Values estimated by a neural network for real and hypothetical materials.

[ML-r2SCAN with HSE06 band edges] GaCdAgTe3 in I-42d, tetragonal, vacant tellurium site (remark: further charges may be stable): acceptor ionization energy (0/-) = 0.83 eV
[ML-r2SCAN] AlCr4Nb in F-43m, cubic: estimated band gap = 0.00 eV
[ML-r2SCAN with HSE06 band edges] Sr2CsH4F9 in Cc, monoclinic, vacant cesium site, at the defect's most favorable μ limit (remark: further charges may be stable): formation energy with the Fermi level at midgap = -0.68 eV
[ML-r2SCAN with HSE06 band edges] Ga2GeO5 in Cmcm, orthorhombic, gallium-on-germanium antisite (remark: further charges may be stable): acceptor ionization energy (0/-) = 1.37 eV
[ML-r2SCAN+D3] glassy Te-Se-Ge-Ga (28 at.% Se, 22 at.% Ge and 11 at.% Ga, balance Te) (remark: a learned potential made the glass): energy of formation per atom = -0.14 eV/atom
[ML-r2SCAN] Y7Si3 in P63mc, hexagonal: estimated band gap = 0.00 eV
[ML-r2SCAN+rVV10 with HSE06 band edges] CoGa(110) on top of Sr2NI(0001) (remark: this method failed a lab check): electron injection barrier = 1.02 eV
[ML-HSE06] K2AsS3 in P21/c: estimated band gap = 3.20 eV
[ML-r2SCAN] Ti with Ta in solid solution (500 K): grain-boundary segregation free energy ΔG_seg = -0.21 eV
[ML-r2SCAN] Ba3Re on amorphous Al2O3 (remark: a learned potential made the glass; this method failed a lab check): effective metal work function = 3.23 eV
[ML-r2SCAN] BiBa2BO6 in C2/m, monoclinic, temperature: 300: lattice contribution to the thermal conductivity at 300 K (directional average, single isotope per element, r2SCAN + BTE) = 1.34 W/(m K)
[ML-r2SCANh] NiSe2O7 in P21/m: ε_inf = 2.99
[ML-r2SCAN] Ni4Ir5Mg in P4/mmm, tetragonal: estimated band gap = 0.00 eV
[ML-HSE06 + SOC] In0.625Ga0.375As/Al0.625Ga0.375As on GaAs(001) (remark: this method failed a lab check): VBM of In0.625Ga0.375As relative to Al0.625Ga0.375As = 0.57 eV
[ML-r2SCAN+rVV10 with HSE06 band edges] monolayer HfSe2 on AuIn2(111) (remark: this method failed a lab check): electron injection barrier = 0.21 eV
[ML-r2SCAN+rVV10] Nb(110) on a TiC(001) (rock salt structure) substrate (remark: this method failed a lab check): work of separation W_sep = 3.78 J m⁻²
[ML-HSE06] CaIr2P2 in P3221, interstitial H (remark: further charges may be stable): (+/0) thermodynamic transition level above the valence band edge = 0.66 eV
[ML-RPBE] (111) MgYS4 surface in F-43m, cubic: ΔE_N (RPBE) = 1.25 eV
[ML-r2SCAN] GaN(10-10) contacted by Co2P: areal energy density of the interface = 1.88 J m⁻²
[ML-r2SCAN+rVV10] CuH12C8N8O4 in P21, monoclinic: hole eff. mass = 16.2 m0
[ML-r2SCAN+rVV10] glassy AlHfSiON (23 at.% Al, 10 at.% Hf, 8.8 at.% Si, 30.3 at.% O and 27.9 at.% N) (remark: a learned potential made the glass): ΔE_form = -2.32 eV/atom
[ML-r2SCAN] In2Mn5P in I4/mcm, tetragonal, In_Mn + Mn_In antisite pair, charge: 0: total energy change on exchanging the positions of two nearby atoms = 0.84 eV
[ML-r2SCAN+rVV10] glassy ITZO (Zn:Sn:In = 53:28:19) (remark: a learned potential made the glass): E = 109 GPa
[ML-HSE06] Cd12H15P5O3 in P-1, triclinic: estimated band gap = 1.92 eV